{"formula": "ZnTl2KF5", "sg": "Immm", "xc": "ML-r2SCAN shifted to the HSE06 gap", "direct absorption at 589 nm [per μm]": 0}
{"formula": "Al5In4TlF30", "sg": "P-1", "xc": "ML-r2SCAN+rVV10 shifted to the HSE06 gap", "direct absorption at 589 nm [per μm]": 0}
{"formula": "Li3MnRh(PO4)2F2", "sg": "P-1", "xc": "ML-r2SCAN+U shifted to the HSE06 gap", "direct absorption at 589 nm [per μm]": 0}
{"formula": "GaAlBr4", "sg": "Pnna", "xc": "ML-r2SCAN+rVV10 shifted to the HSE06 gap", "direct absorption at 589 nm [per μm]": 0}
{"formula": "elpasolite GdNaRb2F6", "xc": "ML-r2SCAN shifted to the HSE06 gap", "direct absorption at 589 nm [per μm]": 0}
{"formula": "La3Ge6N11", "sg": "Imma", "xc": "ML-r2SCAN shifted to the HSE06 gap", "direct absorption at 589 nm [per μm]": 0}
{"formula": "B2FePO6", "sg": "P4mm", "xc": "ML-r2SCAN+U shifted to the HSE06 gap", "direct absorption at 589 nm [per μm]": 0}
{"formula": "MnVSb2O8", "sg": "P21/m", "xc": "ML-r2SCAN+U shifted to the HSE06 gap", "direct absorption at 589 nm [per μm]": 0}
{"formula": "InSbS4", "sg": "P21/c", "xc": "ML-r2SCAN+rVV10 shifted to the HSE06 gap", "direct absorption at 589 nm [per μm]": 3}
{"formula": "Zr5Rb4Cs7Br3O14", "sg": "P1", "xc": "ML-r2SCAN shifted to the HSE06 gap", "direct absorption at 589 nm [per μm]": 0}
{"formula": "Bi2Cu2HfO4Se2", "sg": "I4/mmm", "xc": "ML-r2SCAN shifted to the HSE06 gap with spin–orbit coupling", "direct absorption at 589 nm [per μm]": 18}
{"formula": "C9H14B2O2S2", "sg": "P-1", "xc": "ML-r2SCAN+rVV10 shifted to the HSE06 gap", "direct absorption at 589 nm [per μm]": 0}